1. Ge3 Ir5 Na1 (Cmcm), (130) surface plane: an ML model of the study of adsorption in HSE06 (starting from r2SCAN's structures) HSE06 adsorption energy of OH -0.30 eV
2. Cu3 Li14 Sn7 Te31 Y1 Zn7 (P-1), (-211) surface plane: an ML model of the study of adsorption in HSE06+D4 (starting from r2SCAN's structures) E_ads(S) from HSE06+D4 -0.14 eV
3. Cu1 Ru1 (P-3m1), (0001) surface plane: ML-r2SCAN r²SCAN adsorption energy of CO -1.02 eV
4. Au2 Sb1 (I4/mmm), (001) surface plane: ML-RPBE E_ads(H) from RPBE 0.43 eV
5. Al8 Mn4 Sc1 (I4/mmm), (110) surface plane: ML-RPBE E_ads of COOH (RPBE) -1.07 eV
6. O1 Sn3 Tb1 (Cmcm), (001) surface plane: ML-RPBE E_ads(H) from RPBE -0.07 eV
7. Ca1 Cu2 Fe1 Se4 (I-42m), (102) surface plane: ML-r2SCAN r²SCAN adsorption energy of NH3 -1.10 eV
8. B2 Fe1 Ni1 (Pnma), (001) surface plane: ML-RPBE E_ads(Cl) from RPBE -0.86 eV
9. HfTi3N4 (Cmmm), (201) surface: an ML model of the study of adsorption in HSE06+D4 (starting from r2SCAN's structures) HSE06-D4 adsorption energy of CO -0.93 eV
10. IrC (F-43m), (110) surface: an ML model of the study of adsorption in HSE06+D4 (starting from r2SCAN's structures) E_ads(H) from HSE06+D4 -0.87 eV
11. Ag4 S5 Te1 (P-1), (100) surface plane: ML-RPBE E_ads(N) from RPBE 1.74 eV
12. Al1 Hf2 Rh4 Sc1 (R-3m), (11-20) surface plane: ML-RPBE E_ads(N) from RPBE -1.00 eV
13. Ba2 S1 Se3 Ti1 (Immm), (012) surface plane: ML-r2SCAN r²SCAN adsorption energy of OH 0.12 eV
14. platinum manganese (Pm-3m), (110) surface plane: ML-RPBE E_ads(S) from RPBE -1.39 eV
15. As2 Ba1 Co2 (I4/mmm), (001) surface plane: ML-r2SCAN r²SCAN adsorption energy of H2O -0.73 eV
16. Au2 Hf1 Rh1 (P4/nmm), (001) surface plane: ML-r2SCAN meta-GGA (r2SCAN) adsorption energy for *H 0.02 eV
17. Ag1 Au13 Cu2 Sc3 Zn1 (Amm2), (111) surface plane: ML-RPBE E_ads(H) from RPBE 0.00 eV
18. Pd5AlGe (P4/mmm), (112) surface: an ML model of the study of adsorption in HSE06+D4 (starting from r2SCAN's structures) E_ads(O) from HSE06+D4 0.52 eV
19. Bi1 W1 (P-6m2), (10-11) surface plane: ML-RPBE E_ads(O) from RPBE -0.28 eV
20. CuMnRuO6 (P-43m), (100) surface: an ML model of the study of adsorption in HSE06+D4 (starting from r2SCAN+rVV10's structures) HSE06-D4 adsorption energy of HCOO -0.57 eV
21. Ca3 N1 Na5 Sb1 (P4mm), (001) surface plane: an ML model of the study of adsorption in HSE06+D4 (starting from r2SCAN's structures) HSE06-D4 adsorption energy of CO -0.72 eV
22. Cu5 S3 Se1 (R3m), (0001) surface plane: an ML model of the study of adsorption in HSE06+D4 (starting from r2SCAN's structures) HSE06-D4 adsorption energy of NH3 -0.94 eV
23. Al1 B1 Sb1 Sc5 (Pm), (210) surface plane: an ML model of the study of adsorption in HSE06+D4 (starting from r2SCAN's structures) E_ads(O) from HSE06+D4 -3.69 eV
24. dicobalt boride (I4/mcm), (112) surface plane: an ML model of the study of adsorption in HSE06 (starting from r2SCAN's structures) C adsorption energy (HSE06) 1.94 eV